Machine-learning estimates, not calculations

Ti₅Te₄(110) on YAg(111) by ML-predicted r²SCAN+rVV10 => interfacial work of separation 1.32 J m⁻²
P-4m2 InGaAs2(112) [zincblende (110)] on F-43m ScNiSb(110) by ML-predicted r²SCAN+rVV10 => interfacial work of separation 1.98 J m⁻²
BiTi₈O₇(010) on strontium nitride iodide (101̄4) by ML-predicted r²SCAN+rVV10 (remark: this method failed a lab check: work of separation) => interfacial work of separation 0.73 J m⁻²
lanthanum rhodate (001) on Si₃Ge(112) [diamond structure (110)] by ML-predicted r²SCAN+rVV10 => interfacial work of separation 3.37 J m⁻²
molybdenum phosphide (101̄0) on YPo(100) by ML-predicted r²SCAN+rVV10 => interfacial work of separation 2.66 J m⁻²
P63/mmc Ta3AlC2(0001) on P6/mmm LaZn5(0001) by ML-predicted r²SCAN+rVV10 => interfacial work of separation 4.09 J m⁻²
iron rhodium (100) on zirconium triselenide (001) by ML-predicted r²SCAN+rVV10 (remark: this method failed a lab check: work of separation) => interfacial work of separation 2.14 J m⁻²
tungsten carbide (101̄0) on lead sulfide (100) by ML-predicted r²SCAN+rVV10 (remark: this method failed a lab check: work of separation) => interfacial work of separation 1.46 J m⁻²
Pt₂Ge(112̄1) on scandium monosilicide (001) by ML-predicted r²SCAN+rVV10 => interfacial work of separation 3.71 J m⁻²
Pm-3m Ti3InN(100) on Pnma YF3(010) by ML-predicted r²SCAN+rVV10 (remark: this method failed a lab check: work of separation) => interfacial work of separation 0.64 J m⁻²
Ag₃Sn(100) on lead iodide (0001) by ML-predicted r²SCAN+rVV10 (remark: this method failed a lab check: work of separation) => interfacial work of separation 0.28 J m⁻²
dirhodium phosphide (111) on aluminum phosphide (110) by ML-predicted r²SCAN+rVV10 (remark: this method failed a lab check: work of separation) => interfacial work of separation 1.63 J m⁻²